Surrogate-model predictions for known or invented materials.

When Y₃Mg₁₁Zn₂In₂Rh₂ (R-3) is calculated with ML-r²SCAN, the plasma energy ħω_p is 3.16 eV.